ML-hybrid DFT (HSE06) predicts that Ag2CaSI2 [Cmc2_1, no. 36] has an electronic contribution to the dielectric constant of 4.4.
ML-DFT (r2SCAN) predicts that the (11-3) Ba3LaMg4Si8 surface [P1, no. 1] has a work function φ of 3.3 eV.
ML-r²SCAN+rVV10 with HSE06 band edges gives Pb on Se's site in Ga2SbSe4 [P4/nnc] (in the growth that favours it most) (remark: further charges may be stable) a midgap formation energy of 2.1 eV.
ML-r²SCAN+rVV10 predicts that the Bi (0001)/RuO2 (101) interface (remark: this method failed a lab check) has an interface separation energy of 0.8 J/m2.
ML-HSE06 + spin-orbit coupling gives the InGaAs (In content 50%)/AlGaSb (Al content 18.75%) heterojunction (substrate: In0.269Ga0.731As(110)) (remark: this method failed a lab check) a VBO (first layer relative to the second layer) of -0.9 eV.
ML-DFT (r2SCAN) predicts that non-crystalline 78GeO2–22Li2O (mol%) (remark: a learned potential made the glass) has a zero-frequency dielectric constant of 8.
ML-DFT (r2SCAN) predicts that an Y3Ga gate electrode on ZrO2 (remark: a learned potential made the glass) has a work of separation with slabs frozen at the interface geometry of 4.4 J/m2.
ML-r²SCAN+rVV10 predicts that non-crystalline Si0.5B0.36Al0.14O0.968N0.521 (remark: a learned potential made the glass) has a mass density ρm of 2.4 g/cm^3.
ML-DFT (r2SCAN) gives SiGe7IrW7 [Imm2, no. 44] a free-carrier plasma frequency of 2.5 eV.
an ML model of a learned potential gives amorphous Al58Sc21Ta21 oxide a ρ_mass of 4.6 g/cm^3.
ML-DFT (r2SCAN) gives non-crystalline 81.7TiO2–10.7Nb2O5–7.7In2O3 (mol%) (remark: a learned potential made the glass) a zero-frequency dielectric constant of 28.
ML-DFT (r2SCAN) predicts that the (001) surface of C20H11NO2 [C2/c] (from the bulk band edges) has an ionization potential (IP) of 5.2 eV.
ML-DFT-PBEsol gives ScPdIn5 [P4/mmm] a formation energy of -0.4 eV per atom.
ML-r²SCAN+rVV10 predicts that RuAl(110) on KCl(110) (rock salt structure) (remark: this method failed a lab check) has an interface separation energy of 0.5 J/m2.
ML-DFT (r2SCAN) gives the (210) MgGaNi surface [Pnma, no. 62] a surface energy of 1.2 J/m2.
ML-DFT (r2SCAN) predicts that a CoPb gate electrode on HfO2 (remark: a learned potential made the glass; this method failed a lab check) has an effective work function of 4.2 eV.
an ML model of a learned potential predicts that non-crystalline 60.6SiO2–21.2Al2O3–18.2TiO2 (mol%) has a ρ_mass of 2.5 g/cm^3.
ML-DFT (r2SCAN) predicts that the interchange of one Zn atom and one Ca atom in CaZn3As3 [P6_3mc, no. 186] (charge: 0) has a formation energy of a pair of neighbouring anti-site defects of 1.5 eV.
ML-DFT (r2SCAN) predicts that a neutral missing manganese atom (VMn) in Mn2WSi [Fm-3m, no. 225] (under manganese-rich conditions) has a ΔEf of 1.5 eV.
ML-r²SCAN+rVV10 with HSE06 band edges gives a film of CuBr (110) (F-43m) on Cu3VSe4 (100) (P-43m) a VBO (film relative to the substrate) of -0.1 eV.
ML-DFT (r2SCAN) gives BaCrInAs2 [I-4m2, no. 119] a free-carrier plasma frequency of 2.4 eV.
ML-RPBE gives the (210) CoPdAs surface [Pnma, no. 62] a DFT (RPBE) adsorption energy for H* of -0.4 eV.
ML-DFT (r2SCAN) predicts that a Mg3Mo gate electrode on Al2O3, with 2 interfacial O atoms per nm² (remark: a learned potential made the glass; this method failed a lab check) has an effective work function of 3.4 eV.
ML-rev-vdW-DF2 gives Y4ZnAgTe4Pd4I2 [P4mm, no. 99] a formation energy of -0.9 eV per atom.
ML-DFT (r2SCAN) gives NdGd2Ta3C2O16 [C2/c, no. 15] a hole effective mass mh* of 7 m_0.
ML-r²SCAN+rVV10 with HSE06 band edges gives the Ru (0001)/SnO2 (100) interface a φBn of 0.1 eV.
ML-DFT (r2SCAN) predicts that non-crystalline 49.3La2O3–50.7SiO2 (mol%) (remark: a learned potential made the glass) has a zero-frequency dielectric constant of 18.
ML-DFT (r2SCAN) predicts that the (010) Sc3RhN surface [Cmcm, no. 63] has a work function φ of 3.4 eV.
ML-r²SCAN with HSE06 band edges gives F on O's site in HfOTe [P213] (in the growth that favours it most) (remark: further charges may be stable) a midgap formation energy of 0.3 eV.
ML-DFT (r2SCAN) predicts that the (10-14) SrIrAs2 surface [R-3m, no. 166] has a work function φ of 3.8 eV.
ML-r²SCAN+rVV10 predicts that monolayer MoSi2N4 on ZrC(100) has an unrelaxed interfacial cleavage energy of 0.4 J/m2.
ML-r²SCAN with HSE06 band edges gives a sodium-on-strontium substitution (NaSr) in SrZnO2 [Pnma, no. 62] (growth conditions most conducive to defect formation) (remark: further charges may be stable) a midgap formation energy of 0.1 eV.